Surrogate-model predictions

crystal & functional & remark & work of separation [J/m²] \\
\hline
Fm-3m Ca(110) on P4/mmm FeNi(001) & ML-r2SCAN+rVV10 & - & 2.2 \\
Au(001) on C-ended Ti3AlC(111) (antiperovskite structure) & ML-r2SCAN+rVV10 & this method has passed no lab check, and failed one on pairs that react & 3 \\
Pm-3n Mo3Ge(100) on Pnnm RuP2(010) & ML-r2SCAN+rVV10 & this method failed a lab check: work of separation & 3.4 \\
Pm-3m FeRh(110) on P63/mmc Cd(10-10) & ML-r2SCAN+rVV10 & - & 2.4 \\
zirconium(0001) coating on B-ended yttrium diboride (0001) & ML-r2SCAN+rVV10 & this method has passed no lab check, and failed one on pairs that react & 7.6 \\
Na(110) on Y2SiO5(−111) (X2 oxyorthosilicate structure) & ML-r2SCAN+rVV10 & this method failed a lab check: a work of adhesion's change between two substrates & 0.8 \\
cubic silver(111)/monoclinic gadolinium niobate (22-1) & ML-r2SCAN+rVV10 & this method failed a lab check: work of separation & 0.8 \\
cubic Cu3Au(100)/orthorhombic hafnium disilicide (001) & ML-r2SCAN+rVV10 & - & 3.2 \\
cubic LaRh2(111)/tetragonal CoPt(101) & ML-r2SCAN+rVV10 & - & 3.2 \\
hexagonal YGa2(10-11)/cubic tantalum(110) & ML-r2SCAN+rVV10 & - & 3.4 \\
orthorhombic Sr2GeSe4(010)/monoclinic scandium tantalate (110) & ML-r2SCAN+rVV10 & - & 0.8 \\
Fd-3m ZrMo2(100) on P-4m2 Ga2AsP(112) [zincblende (110)] & ML-r2SCAN+rVV10 & this method failed a lab check: work of separation & 3.5 \\
Cmcm YGe3(001) on P-6m2 WC(10-11) & ML-r2SCAN+rVV10 & - & 3 \\
cubic HoRh(110)/rhombohedral alumina(0001) & ML-r2SCAN+rVV10 & this method failed a lab check: work of separation & 2.1 \\
hexagonal Zr5Al3C(0001)/hexagonal Y5Ge3(0001) & ML-r2SCAN+rVV10 & - & 3.6 \\
tetragonal ditantalum boride (001)/cubic cobalt(II,III) oxide (100) & ML-r2SCAN+rVV10 & this method failed a lab check: work of separation & 5.6 \\
tungsten(100) [Im-3m]/cubic platinum(111) & ML-r2SCAN+rVV10 & - & 5.8 \\
tetragonal CuPN2(110)/rhombohedral RbLaO2(0001) & ML-r2SCAN+rVV10 & - & 0.5 \\
cubic MgAu(110)/cubic scandium trialuminide (110) & ML-r2SCAN+rVV10 & - & 2 \\
orthorhombic Ti2Se(100)/cubic gallium arsenide (110) & ML-r2SCAN+rVV10 & this method failed a lab check: work of separation & 1.9 \\
tetragonal ruthenium dioxide (101)/hexagonal lead iodide (0001) & ML-r2SCAN+rVV10 & this method failed a lab check: work of separation & 0.3 \\
hexagonal Nb4AlC3(0001)/rhombohedral Ba3Nb2O8(01-12) & ML-r2SCAN+rVV10 & this method failed a lab check: work of separation & 1.2 \\
orthorhombic chrome carbide (100)/orthorhombic germanium monosulfide (100) & ML-r2SCAN+rVV10 & this method failed a lab check: work of separation & 2.6 \\
F-43m ScPdSb(100) on P42/mnm FeGa3(001) & ML-r2SCAN+rVV10 & - & 2.2 \\
tetragonal NbIr(101)/hexagonal Zr2InN(0001) & ML-r2SCAN+rVV10 & - & 4.7 \\
cubic YNi2(110)/orthorhombic lanthanum indate (100) & ML-r2SCAN+rVV10 & this method failed a lab check: work of separation & 2.5 \\
cubic CsHgF3(100)/gallium selenide (0001) [P6_3/mmc] & ML-r2SCAN+rVV10 & - & 0.4 \\
Pm-3m ScRh3(100) on I-4 ZnGa2Te4(100) & ML-r2SCAN+rVV10 & this method failed a lab check: work of separation & 2.6 \\
tetragonal Ga2AsP(100) [zincblende (110)]/orthorhombic strontium pyrotantalate (010) & ML-r2SCAN+rVV10 & - & 0.9 \\
rhombohedral diyttrium carbide (10-14)/orthorhombic Hf3AlN(001) & ML-r2SCAN+rVV10 & - & 2 \\
Cmcm NiB(010) on R-3m KHoS2(10-14) & ML-r2SCAN+rVV10 & this method failed a lab check: work of separation & 1 \\
orthorhombic Cu2SnTe3(101)/rhombohedral diyttrium carbide (0001) & ML-r2SCAN+rVV10 & - & 2.2 \\